Properties predicted by machine learning for known or invented materials (not simulated directly):

monoclinic Si1 Y2 (space group C2/m) / ML-DFT (r2SCAN) / C11: 119 GPa
rhombohedral Ca3 Mg6 Zn11 (space group R-3) / ML-DFT (r2SCAN) / C11: 91 GPa
tetragonal Ge2 Mn1 Ni9 (space group P4/mmm) / ML-DFT (r2SCAN) / C11: 287 GPa
monoclinic Ag3 Cu2 Zn4 (space group C2/m) / ML-DFT (r2SCAN) / C11: 156 GPa
BaRh6Ge3Si (space group P-6m2) / ML-DFT (r2SCAN) / C11: 284 GPa
tetragonal Ba5 In8 Mn4 O21 (space group I4/m) / ML-r²SCAN+U / C11: 185 GPa
rhombohedral Au3 Ir1 Pt1 Sr1 (space group R-3m) / ML-DFT (r2SCAN) / C11: 205 GPa
orthorhombic Pt2 V1 (space group Cmcm) / ML-DFT (r2SCAN) / C11: 401 GPa
triclinic Al2 S3 Te1 Zn1 (space group P1) / ML-r²SCAN+rVV10 / C11: 77 GPa
tetragonal Au1 Ge1 Ir2 Si1 (space group I4mm) / ML-DFT (r2SCAN) / C11: 309 GPa
orthorhombic Au1 In4 Pd1 Sr2 (space group Amm2) / ML-DFT (r2SCAN) / C11: 83 GPa
monoclinic Co1 Mn4 O12 Pt1 Zn2 (space group Pm) / ML-DFT (r2SCAN) / C11: 282 GPa
tetragonal Fe1 Ga2 Mg1 Ru4 (space group P4/mmm) / ML-DFT (r2SCAN) / C11: 359 GPa
FeMnCr2O6 (space group R3) / ML-r²SCAN+U / C11: 362 GPa
Ti2ZnIn (space group P4/mmm) / ML-DFT (r2SCAN) / C11: 176 GPa
tetragonal Cu1 La5 Zn4 (space group P4/mmm) / ML-DFT (r2SCAN) / C11: 73 GPa
La12Pd6In (space group Im-3) / ML-DFT (r2SCAN) / C11: 64 GPa
Ca3Tm2Th4Mg2AlSi5 (space group P3m1) / ML-DFT (r2SCAN) / C11: 123 GPa
monoclinic C1 Te3 Ti3 (space group P2_1/m) / ML-DFT (r2SCAN) / C11: 98 GPa
hexagonal As3 Ni15 Sn1 (space group P-6m2) / ML-r²SCAN+rVV10 / C11: 305 GPa
tetragonal Nb5 Ni2 V1 (space group I4/mmm) / ML-DFT (r2SCAN) / C11: 278 GPa
orthorhombic H2 Li1 O4 P1 (space group Fdd2) / ML-DFT (r2SCAN) / C11: 76 GPa
SbAu6Ga4 (space group C2/m) / ML-DFT (r2SCAN) / C11: 118 GPa
orthorhombic Ba1 Ho2 Se4 (space group Pnma) / ML-r²SCAN+rVV10 / C11: 92 GPa